Surrogate-model predictions

- Pd (111) bonded to TiO₂ (110) (brookite type): surrogate r2SCAN+rVV10 (remark: this method failed a lab check: a work of adhesion's change between two substrates) work of separation 1.02 J/m2
- AuSn (101̄1) [P6₃/mmc] on Zr (0001) [P6₃/mmc]: surrogate r2SCAN+rVV10 work of separation 2.96 J/m2
- Pm-3m TbMg(110) on Im-3m Mo(110): surrogate r2SCAN+rVV10 work of separation 3.03 J/m2
- Bi (011̄2) [R3̄m] on Nb₂Se (100) [C2/m]: surrogate r2SCAN+rVV10 work of separation 1.22 J/m2